A machine-learned model estimated all of the following values to approximate the stated functional; they are not calculations or measurements. Some random noise has been added.

In the ML-estimated r²SCAN description of YZn$_{3}$ (relaxed from COD 2106397) on Si(110) with the Cr interstitial at the interface (remark: an idealized interface), the interfacial dopant segregation energy is -1.37 eV.
The ML-estimated r²SCAN result for the dopant segregation energy (best interface site relative to the semiconductor interior, negative if the interface is preferred) of a substitutional S atom at the junction of Yb and Si(111) (remark: an idealized interface) is -1.60 eV.
For a pair made of a Se-for-Te substitution and Ti in an interstitial position in zinc telluride, we find the ML-estimated HSE pairing energy (neutral pair from neutral constituents, energy released on pairing) to be 0.39 eV.
Checked the ML-estimated HSE binding energy (positive if they attract) (between neutral defects) for a La monovacancy adjacent to Sn at the Al position (V$_{\mathrm{La}}$–Sn$_{\mathrm{Al}}$) in rhombohedral LaAlO$_{3}$ (R$\bar{3}$c) and got 4.0 eV.
In the ML-estimated HSE description of α-Ge containing one Cr atom in an interstitial position attached to a single In4V defect, the attachment energy (one extra neutral interstitial joining a neutral cluster, positive if bound) is 1.8 eV.
[ML-estimated r²SCAN+rVV10] The work of separation after relaxation for Bi(0001) on MoN-terminated MoN(11$\bar{2}$0) with Cl at a coverage of 0.57 ML trapped beneath the film (remark: this method has passed no lab check, and failed one on pairs that react) is 0.5 J/m2.
Next is interstitial C at the interface that Si(001) forms with amorphous La$_{0.8}$Si$_{0.2}$O$_{1.6}$ (remark: an idealized interface; a learned potential made the glass), where ML-estimated r²SCAN puts the segregation energy (negative when the best interface site is more stable than a site inside the semiconductor) at -2.17 eV.
Estimated dopant segregation energy (positive if the dopant prefers the semiconductor interior to every interface site) for the Be-on-Si substitution placed at the RhIn-on-Si(001) interface (remark: an idealized interface) (ML-estimated r²SCAN): -1.97 eV.
In the ML-estimated HSE description of the vacancy-nickel pair (V_N–Ni_i) in wurtzite AlN, the association energy for neutral defects (energy released on pairing) is 4.20 eV.
Result for the Pd(001)/Pd-terminated PdCoO$_{2}$(0001) interface after the addition of 1.1e15 Si atoms per square centimetre (remark: this method has passed no lab check, and failed one on pairs that react), ML-estimated r²SCAN+rVV10 level, relaxed separation work: 5.5 J/m2.
For the impurity-modified work of separation for the W(110)-on-LaAlO$_{3}$(10$\bar{1}$4) interface carrying Mg impurities at 9.9e14 cm⁻² (remark: this method failed a lab check: a work of adhesion's change between two substrates), the ML-estimated r²SCAN+rVV10 value is about 1.9 J/m2.
Going by ML-estimated HSE, the binding energy Eb (neutral pair from neutral constituents, energy released on pairing) for a nearest-neighbor V_O–Ag_Al pair in rhombohedral LaAlO₃ should be 6.4 eV.
For an extra Ti atom between lattice sites at the interface between YAs and Si(001) (remark: an idealized interface), the ML-estimated r²SCAN interface segregation energy (referenced to the dopant inside the semiconductor, negative if the best interface site attracts it) is -0.8 eV.
As for interstitial O next to interstitial Zn in Cu2O (Pn-3m), the binding energy of the complex for neutral defects (positive if bound) with ML-estimated HSE comes out at 2.1 eV.
For As on O's site next to As on Sn's site in rutile SnO2 (P42/mnm), ML-estimated HSE gives the binding energy of the complex (positive = bound) for neutral pair from neutral constituents as 2.2 eV.
